{"formula": "BeGeAsP", "sg": "No. 9", "case": "O_As, in the growth environment that most promotes this defect", "xc": "ML-r2SCAN with HSE06 band edges", "remark": "further charges may be stable", "formation energy with Fermi level at valence band top (charge 0) [eV]": 3.80}
{"formula": "SrMg₂As₂", "sg": "No. 164", "case": "Y_Sr, in the growth environment that most promotes this defect", "xc": "ML-r2SCAN+rVV10 with HSE06 band edges", "remark": "further charges may be stable", "formation energy with Fermi level at valence band top (charge 0) [eV]": 0.74}
{"formula": "Ca₂PCl", "sg": "No. 227", "case": "Pᵢ, in the growth environment that most promotes this defect", "xc": "ML-r2SCAN with HSE06 band edges", "remark": "further charges may be stable", "formation energy with Fermi level at valence band top (charge 0) [eV]": 2.08}
{"formula": "YZnPO", "sg": "R-3m", "case": "Zn vacancy, in the growth that favours it most", "xc": "ML-r2SCAN with HSE06 band edges", "remark": "further charges may be stable", "formation energy with Fermi level at valence band top (charge 0) [eV]": 2.03}
{"formula": "ordered Cd₀.₅Zn₀.₅Se", "sg": "No. 8", "case": "Sm_Cd, in the growth environment that most promotes this defect", "xc": "ML-r2SCAN+rVV10 with HSE06 band edges", "remark": "further charges may be stable", "formation energy with Fermi level at valence band top (charge 0) [eV]": 1.82}
{"formula": "MgCd₂Te₃", "sg": "No. 9", "case": "P_Te, in the growth environment that most promotes this defect", "xc": "ML-r2SCAN+rVV10 with HSE06 band edges", "remark": "further charges may be stable", "formation energy with Fermi level at valence band top (charge 0) [eV]": 1.48}
{"formula": "Ga₁₈B₁₂Se₁₄S₂₁", "sg": "No. 11", "case": "F_S, in the growth environment that most promotes this defect", "xc": "ML-r2SCAN+rVV10 with HSE06 band edges", "remark": "further charges may be stable", "formation energy with Fermi level at valence band top (charge 0) [eV]": 1.84}
{"formula": "BaLa₂Ge₂S₈", "sg": "No. 9", "case": "V_Ge, in the growth environment that most promotes this defect", "xc": "ML-r2SCAN+rVV10 with HSE06 band edges", "remark": "further charges may be stable", "formation energy with Fermi level at valence band top (charge 0) [eV]": 1.82}
{"formula": "LaV₃O₉", "sg": "No. 11", "case": "Hᵢ, in the growth environment that most promotes this defect", "xc": "ML-r2SCAN with HSE06 band edges", "remark": "further charges may be stable", "formation energy with Fermi level at valence band top (charge 0) [eV]": 0.55}
{"formula": "Pb2SnO3", "sg": "Imm2", "case": "Sn on Pb's site, in the growth that favours it most", "xc": "ML-r2SCAN+rVV10 with HSE06 band edges", "remark": "further charges may be stable", "formation energy with Fermi level at valence band top (charge 0) [eV]": 0.26}
{"formula": "ZrO(C₂O₄)", "sg": "No. 15", "case": "Zrᵢ, in the growth environment that most promotes this defect", "xc": "ML-r2SCAN with HSE06 band edges", "remark": "further charges may be stable", "formation energy with Fermi level at valence band top (charge 0) [eV]": 6.37}
{"formula": "Sr2Zn2O2SeS", "sg": "P3m1", "case": "Y on Sr's site, in the growth that favours it most", "xc": "ML-r2SCAN with HSE06 band edges", "remark": "further charges may be stable", "formation energy with Fermi level at valence band top (charge 0) [eV]": 1.55}
{"formula": "WSe₂", "sg": "No. 194", "case": "As_Se, in the growth environment that most promotes this defect", "xc": "ML-r2SCAN+rVV10 with HSE06 band edges", "remark": "further charges may be stable", "formation energy with Fermi level at valence band top (charge 0) [eV]": 1.00}
{"formula": "GeSiO4", "sg": "P3121", "case": "F on O's site, in the growth that favours it most", "xc": "ML-r2SCAN with HSE06 band edges", "remark": "further charges may be stable", "formation energy with Fermi level at valence band top (charge 0) [eV]": 2.19}
{"formula": "AlF3", "sg": "R-3c", "case": "interstitial Cu, in the growth that favours it most", "xc": "ML-r2SCAN with HSE06 band edges", "remark": "further charges may be stable", "formation energy with Fermi level at valence band top (charge 0) [eV]": 5.33}
{"formula": "ScVO₄", "sg": "No. 88", "case": "vanadium self-interstitial, in the growth environment that most promotes this defect", "xc": "ML-r2SCAN with HSE06 band edges", "remark": "further charges may be stable", "formation energy with Fermi level at valence band top (charge 0) [eV]": 1.76}
{"formula": "Ca₆HfO₈", "sg": "No. 225", "case": "Hᵢ, in the growth environment that most promotes this defect", "xc": "ML-r2SCAN with HSE06 band edges", "remark": "further charges may be stable", "formation energy with Fermi level at valence band top (charge 0) [eV]": 2.75}
{"formula": "Al₂Si₂O₇", "sg": "No. 15", "case": "Cl_O, in the growth environment that most promotes this defect", "xc": "ML-r2SCAN with HSE06 band edges", "remark": "further charges may be stable", "formation energy with Fermi level at valence band top (charge 0) [eV]": 3.70}
{"formula": "LaSiBO₅", "sg": "No. 144", "case": "V_Si, in the growth environment that most promotes this defect", "xc": "ML-r2SCAN with HSE06 band edges", "remark": "further charges may be stable", "formation energy with Fermi level at valence band top (charge 0) [eV]": 4.95}
{"formula": "ordered Hg₀.₅Zn₀.₅Se", "sg": "No. 33", "case": "V_Zn, in the growth environment that most promotes this defect", "xc": "ML-r2SCAN+rVV10 with HSE06 band edges", "remark": "further charges may be stable", "formation energy with Fermi level at valence band top (charge 0) [eV]": 1.48}
{"formula": "Mg3BN3", "sg": "P4/mmm", "case": "Be on B's site, in the growth that favours it most", "xc": "ML-r2SCAN with HSE06 band edges", "remark": "further charges may be stable", "formation energy with Fermi level at valence band top (charge 0) [eV]": 0.87}
{"formula": "CuAlCS₄", "sg": "No. 82", "case": "In_C, in the growth environment that most promotes this defect", "xc": "ML-r2SCAN with HSE06 band edges", "remark": "further charges may be stable", "formation energy with Fermi level at valence band top (charge 0) [eV]": 2.13}
{"formula": "ordered ZnSiAs₁.₅P₀.₅", "sg": "No. 5", "case": "C_P, in the growth environment that most promotes this defect", "xc": "ML-r2SCAN with HSE06 band edges", "remark": "further charges may be stable", "formation energy with Fermi level at valence band top (charge 0) [eV]": 2.33}
{"formula": "GaAlAs2", "sg": "R3m", "case": "Al on Ga's site, in the growth that favours it most", "xc": "ML-r2SCAN+rVV10 with HSE06 band edges", "remark": "further charges may be stable", "formation energy with Fermi level at valence band top (charge 0) [eV]": -0.02}
{"formula": "CsYSrTe₃", "sg": "No. 63", "case": "Dy_Sr, in the growth environment that most promotes this defect", "xc": "ML-r2SCAN+rVV10 with HSE06 band edges", "remark": "further charges may be stable", "formation energy with Fermi level at valence band top (charge 0) [eV]": 0.52}
{"formula": "Rh₂Ge₃Se₃", "sg": "No. 148", "case": "Cl_Se, in the growth environment that most promotes this defect", "xc": "ML-r2SCAN with HSE06 band edges", "remark": "further charges may be stable", "formation energy with Fermi level at valence band top (charge 0) [eV]": 1.70}
{"formula": "MgRhGaO₄", "sg": "No. 63", "case": "Ga_Rh, in the growth environment that most promotes this defect", "xc": "ML-r2SCAN with HSE06 band edges", "remark": "further charges may be stable", "formation energy with Fermi level at valence band top (charge 0) [eV]": 0.24}
{"formula": "Sc2O3", "sg": "C2/m", "case": "N on O's site, in the growth that favours it most", "xc": "ML-r2SCAN with HSE06 band edges", "remark": "further charges may be stable", "formation energy with Fermi level at valence band top (charge 0) [eV]": 2.22}
{"formula": "SrZn₃O₄", "sg": "No. 8", "case": "Co_Zn, in the growth environment that most promotes this defect", "xc": "ML-r2SCAN with HSE06 band edges", "remark": "further charges may be stable", "formation energy with Fermi level at valence band top (charge 0) [eV]": 0.16}
{"formula": "ordered Mg₀.₅Cd₀.₂₅Zn₀.₂₅S", "sg": "No. 121", "case": "F_S, in the growth environment that most promotes this defect", "xc": "ML-r2SCAN with HSE06 band edges", "remark": "further charges may be stable", "formation energy with Fermi level at valence band top (charge 0) [eV]": 2.13}
{"formula": "CaF2", "sg": "Fm-3m", "case": "La on Ca's site, in the growth that favours it most", "xc": "ML-r2SCAN with HSE06 band edges", "remark": "further charges may be stable", "formation energy with Fermi level at valence band top (charge 0) [eV]": 1.66}